Compound & Space group & System & Functional & Remark & Result \\
\hline
orthorhombic Ca11HfMg2Ru4C28 & Pnnm & C-on-Ru antisite (CRu), Δμ at the growth limit of lowest defect ΔHf & ML-r²SCAN with HSE06 band edges & further charges may be stable & E_form (EF at midgap) 2.06 eV \\
SrThO3 & Pnma & (100) surface, from the bulk band edges & ML-HSE & - & IP 6.32 eV \\
non-crystalline 46Bi2O3-43.8PbO-10.2WO3 (mol%) & - & - & ML-r²SCAN+rVV10 & a learned potential made the glass & density 8.22 g/cm³ \\
rhombohedral Co2Ge3Te3 & R-3 & Sn dopant on a Te site (SnTe), Δμ at the growth limit of lowest defect ΔHf & ML-r²SCAN with HSE06 band edges & further charges may be stable & E_form (EF at midgap) 0.81 eV \\
orthorhombic CuAsO3 & Pnna & missing Cu atom (VCu), Δμ at the growth limit of lowest defect ΔHf & ML-r²SCAN with HSE06 band edges & further charges may be stable & E_form (EF at midgap) -0.10 eV \\
SnF3(111)/AcBr3(10-10) stack & - & - & ML-r²SCAN+rVV10 & this method failed a lab check & ideal work of separation 0.41 J m⁻² \\
amorphous As45Te35Se20 & - & - & ML-r²SCAN+rVV10 & a learned potential made the glass & density 5.05 g/cm³ \\
rhombohedral Tl2InSbSe4 & R-3m & - & ML-r²SCAN & without LO-TO splitting & ω_max(Γ) 184 cm⁻¹ \\
Zr3PdCu2Zn2In & Amm2 & - & ML-r²SCAN & - & bare plasma frequency ωpl 2.87 eV \\
rhombohedral Cu2SiO4 & R-3 & - & ML-r²SCAN & - & predicted Eg 1.27 eV \\
tetragonal Pt5Hg3 & P4/mmm & (001) surface & ML-RPBE & - & E_ads(H) from RPBE -0.05 eV \\
Pd3Ta on amorphous SiO2 & - & - & ML-r²SCAN & a learned potential made the glass; this method failed a lab check & eWF 4.39 eV \\
K0.5Na0.5NbO3/KTa0.25Nb0.75O3 on NdGaO3(001) & - & - & an ML model of a dielectric-dependent hybrid + SOC & this method failed a lab check & valence-band offset (first layer minus the second layer) 0.06 eV \\
MgS0.5625Se0.4375/Al0.3125Ga0.6875As on Zn0.6875Cd0.3125Se(001) & - & - & ML-HSE06 + SOC & this method failed a lab check & valence-band offset (first layer minus the second layer) -2.03 eV \\
orthorhombic TbIrSe3 & Pnma & - & ML-HSE & 4f levels left out & predicted Eg 1.16 eV \\
non-crystalline Se24Ga7Si9Te60 & - & - & ML-r²SCAN+D3 & a learned potential made the glass & form. energy -0.06 eV per atom \\
PbZrO3/KTaO3 on BaTiO3(001) & - & - & an ML model of a dielectric-dependent hybrid + SOC & this method failed a lab check & valence-band offset (first layer minus the second layer) 0.97 eV \\
YGa6/GaN(000-1) Schottky junction & - & - & ML-r²SCAN with HSE06 band edges & this method failed a lab check & n-type SBH 0.73 eV \\
orthorhombic Be2P2O7 & Pnma & neutral missing P atom (VP), phosphorus chemical potential at its upper limit & ML-r²SCAN & - & formation enthalpy 12.46 eV \\
rhombohedral WCrO6 & R3 & - & ML-r²SCAN & - & G-modulus 25.9 GPa \\
Pt7Cu/GaP(001) Schottky junction & - & - & ML-r²SCAN with HSE06 band edges & this method failed a lab check & n-type SBH 1.27 eV \\
monoclinic Li2Al2Ag3B3Te10 & C2/c & - & ML-r²SCAN & - & predicted Eg 1.63 eV \\
Ni3Ga on Ga2AsSb(001) & - & - & ML-r²SCAN with HSE06 band edges & this method failed a lab check & n-type SBH 0.18 eV \\
bcc Ti & - & chromium dissolved at low concentration & ML-r²SCAN & - & impurity solution energy relative to its pure element 0.29 eV \\